Estimated by a model fitted to DFT

Task: estimate the estimated DFT-HSE06 result for a complex of interstitial Zn and interstitial Co in ZnO.
Answer: Eb (positive if bound) for Co_i^+2 + Zn_i^+2 ⇌ (Co_i-Zn_i)^+4 -1.47 eV

Q: What does ML-DFT-HSE06 give for As on O's site next to Mn on Al's site in alpha-Al2O3 [R-3c]?
A: The Eb (positive if bound) for As_O^+3 + Mn_Al^+2 ⇌ (As_O-Mn_Al)^+5 is -0.19 eV.

Q: What does ML-estimated DFT-HSE06 give for a complex of interstitial Ni and a Zr-for-Al substitution in AlN?
A: The Eb (positive if bound) for Zr_Al^+1 + Ni_i^+1 ⇌ (Zr_Al-Ni_i)^+2 is -0.43 eV.

Q: What does ML-estimated DFT-HSE06 give for Al on W's site next to Ta on W's site in 2H-WSe2 [P63/mmc]?
A: The Eb (positive if bound) for Al_W^-2 + Ta_W^-1 ⇌ (Al_W-Ta_W)^-3 is -0.89 eV.